Output of a DFT surrogate for materials that may not exist (not simulated directly):

ML-r2SCAN+rVV10 with HSE06 band edges predicts that an In_{Cd} center in tetragonal AgCd2GaSe4 (space group I-42m) (remark: further charges may be stable) has a (0/-) thermodynamic transition level below the conduction band edge of 0.01 eV.